Learned estimates of DFT results for possibly hypothetical materials:

Q: What does ML-HSE06 hybrid DFT give for rhombohedral Si₂Te (#160)?
A: The predicted band gap is 0.00 eV.

Q: What does ML-r²SCAN+rVV10 give for the (130) surface of Hf3RhO (Cmcm)?
A: The work function is 3.96 eV.

Task: estimate the ML-r²SCAN+U result for tetragonal La₂CuGeO₆ (#121).
Answer: formation energy -2.70 eV per atom

Task: estimate the ML-r2SCAN meta-GGA result for orthorhombic Mg₃WO₆ (#33).
Answer: predicted band gap 3.78 eV